# ML estimates for known or invented materials (not first-principles results)

When AlGa2La8 in Immm is calculated with ML-r2SCAN, the shear modulus is 16.4 GPa.
We ran ML-r2SCAN on Al2Ca3N2 in P-3m1 and found that its shear modulus is 33.9 GPa.
We ran ML-r2SCAN on B6Cr4Ge2NiTc2 in Cmmm and found that its shear modulus is 138 GPa.
When Sc3Mn5Ga9Au9 in Immm is calculated with ML-r2SCAN, the shear modulus is 38.6 GPa.